* amorphous Si89La11 oxynitride with 68% N: ML-r2SCAN with HSE06's shift (remark: a learned potential made the glass; this method failed a lab check) predicted Tauc gap 4.68 eV